Learned estimates of DFT results for known or invented materials.

a-TiYSiOx (Ti:Y:Si = 57:34:9) by ML-r²SCAN (remark: a learned potential made the glass) -> estimated bandgap with tail states 3.16 eV
TaCoIr [P63/mmc], neutral Ir vacancy, Ir-rich by ML-r²SCAN -> defect formation energy 2.84 eV